About these data: all values are estimated by a machine-learned model of the named method and are neither calculated nor measured. Some random noise has been added.

Estimated association energy (neutral pair from neutral constituents, positive means attraction) for Ru replacing In adjacent to Si replacing In in ZB indium monophosphide (estimated hybrid DFT (HSE06)): -0.1 eV.
Result for a nearest-neighbor Ni_i–Zr_Zn pair in wurtzite ZnO, estimated hybrid DFT (HSE06) level, pair binding energy (neutral pair from neutral constituents, energy cost of separating the pair): about 0.9 eV.
Note on the Na_i–Cd_Ge complex in α-quartz germanium(IV) oxide: association energy (neutral pair from neutral constituents, energy cost of separating the pair) with estimated hybrid DFT (HSE06) is 5.3 eV.
In the estimated hybrid DFT (HSE06) description of a vacancy of Ga next to Bi on In's site in InGaZnO4 (P2/m, an ordered alloy), the binding energy E_b (neutral defects, energy cost of separating the pair) is about 3.5 eV.
For the association energy (neutral defects, positive = bound) of a Bi–Au defect pair (Bi_O–Auᵢ) in tetragonal tin monoxide, estimated hybrid DFT (HSE06) yields 0.28 eV.
The value we adopt for the estimated hybrid DFT (HSE06) binding energy (positive if they attract) (between neutral defects) of the Li–Bi complex (Li_i–Bi_As) in zinc-blende AlAs is about 0.32 eV.
Result for the Al_i-S_i complex in β-trisilicon tetranitride, estimated hybrid DFT (HSE06) level, association energy (neutral defects, > 0 is attractive): about 4.6 eV.
